Estimates, from a fitted model

ML-estimated volume per atom [Å³ per atom]
SnIO3F (P21/c) | 16.1
F3O6Rb3S2 | 17.7
Cs4Bi3I13O36 | 17.7
NaHoRe4H8O20 | 12.8
KLiGdTl3Cl10 | 28
BaCeO4 | 15.5
PbC6N3BrO2 | 17.5
HfBr4 | 33
GaPH7Ge2AsO5 | 12.1
KSnPSe4 (P21/c) | 29
SrCu2P2O8 | 12.5
Tb4H2KO2 | 18.1
SrKNO4 | 15.3
Fe7O3 | 11.0
Pd8Ru4As | 14.4
SrReNa4ClO6 | 15.8
ordered NaMg0.5Zn0.5SeO4 | 12.7
Na3TmFe2O8 | 12.5
F2Fe2MgO7P2 (Pmmn) | 11.5
DyCo1.4Ru0.6Ge2 | 16.3
Cs2Fe2La2O7 (P-31c) | 17.8
Cd0.61Zn0.39O | 12.5
H8SeC2O6 | 9.2
Pt5V3 | 14.4